- triclinic LaNaK3Cs2F9 (P-1, no. 2): ML-DFT-r2SCAN hole effective mass along c 17.0 m₀
- tetragonal GaBi2O4F (P4/mmm, no. 123): ML-DFT-r2SCAN hole effective mass along c 1.51 m₀